{"formula": "intermetallic Zr2TiCo3", "sg": "Imma, #74", "xc": "ML-PBEsol", "formation energy [eV per atom]": -0.37}
{"formula": "film of ScAuSn(110) [F-43m] on GaPO4(0001) [P3_121]", "xc": "ML-r2SCAN+rVV10 with HSE06 band edges", "valence offset (film less substrate) [eV]": 4.80}
{"formula": "zinc hexafluorostannate (ZnSnF6)", "sg": "R-3, #148", "case": "Sb substituting for Sn", "xc": "ML-DD-RSH-CAM", "remark": "further charges may be stable", "transition level above valence band (0/-1) [eV]": 8.33}
{"formula": "NdZn(110) [Pm-3m]/InAs(110) [F-43m]", "xc": "ML-r2SCAN+rVV10 with HSE06 band edges", "remark": "this method failed a lab check; 4f levels left out", "electron barrier [eV]": -0.49}
{"formula": "ZnAlPS", "sg": "R3m, #160", "case": "S-on-P antisite defect", "xc": "ML-HSE06", "remark": "further charges may be stable", "transition level above valence band (+1/0) [eV]": 2.93}
{"formula": "Tb3CuSiSe7", "sg": "P63", "case": "Ce on Cu's site", "xc": "ML-HSE06", "remark": "further charges may be stable; 4f levels left out", "transition level above valence band (+1/0) [eV]": 2.16}
{"formula": "IrZnB", "sg": "P21/m", "case": "(11-1) surface", "xc": "ML-r2SCAN", "work function [eV]": 4.89}
{"formula": "Sn5O(AsO4)6", "sg": "R-3", "xc": "ML-r2SCAN", "remark": "without LO-TO splitting", "highest zone-center phonon [cm⁻¹]": 1005}
{"formula": "a-La0.6Si0.32Al0.08OxNy (N/(N+O) = 0.18)", "xc": "an ML model of a learned potential", "density [g/cm³]": 5.15}
{"formula": "amorphous In73Bi19Pb8 oxide", "xc": "ML-r2SCAN+rVV10", "remark": "a learned potential made the glass", "Young's modulus [GPa]": 76}
{"formula": "Er2Pt on F-terminated diamond(110)", "xc": "ML-r2SCAN", "interface energy [J/m²]": -4.92}
{"formula": "a-Ge12S16Se31Te41", "xc": "ML-r2SCAN+rVV10", "remark": "a learned potential made the glass", "density [g/cm³]": 4.66}
{"formula": "ZrFeSn2", "sg": "Pbam", "case": "(101) surface", "xc": "ML-r2SCAN", "work function [eV]": 4.26}
{"formula": "Rb2Si2Se5", "sg": "C2/c, #15", "case": "(110)-oriented surface", "xc": "ML-r2SCAN+rVV10", "surface energy [J/m²]": 0.22}
{"formula": "a-Hf0.73Al0.15Zr0.12O1.925", "xc": "ML-r2SCAN+rVV10", "remark": "a learned potential made the glass", "Young's modulus [GPa]": 151}
{"formula": "ruthenium mercury selenide (Ru6Hg2Se)", "sg": "Fm-3m, #225", "case": "(111)-oriented surface", "xc": "ML-r2SCAN", "surface energy [J/m²]": 0.91}
{"formula": "radium strontium telluride (RaSrTe2)", "sg": "Pnma, #62", "case": "(102)-oriented surface, from the bulk band edges", "xc": "ML-HSE06", "ionization energy [eV]": 4.61}
{"formula": "manganese niobium selenide (MnNb2Se4)", "sg": "C2/m, #12", "case": "neutral vacant Se site, selenium-rich environment", "xc": "ML-r2SCAN", "formation energy [eV]": 3.37}
{"formula": "CaCeHAu", "sg": "Ama2, #40", "xc": "ML-r2SCAN", "estimated band gap [eV]": 0.00}
{"formula": "a-Y0.8N0.2O1.7 gate dielectric on GaN", "xc": "ML-r2SCAN with hybrid band edges", "remark": "a learned potential made the glass; this method failed a lab check", "electron barrier [eV]": 1.43}
{"formula": "intermetallic BaHg3", "sg": "P6_3/mmc, #194", "xc": "ML-r2SCAN", "shear modulus [GPa]": 7.7}
{"formula": "V6MoMn5", "sg": "Immm", "xc": "ML-r2SCAN", "phonon-limited resistivity at 300 K [μΩ cm]": 14.3}
{"formula": "YAsSe", "sg": "P4/nmm, #129", "xc": "ML-HSE06", "estimated band gap [eV]": 0.00}
{"formula": "Sr4NiGe8", "sg": "Pmm2", "xc": "ML-r2SCAN", "formation energy [eV per atom]": -0.44}